Surrogate-model predictions

ML-r2SCAN+rVV10 predicts that F-43m InAs(110) on Imma Zn2SnO4(010) [spinel (110)] has a work of separation of 1.6 J/m².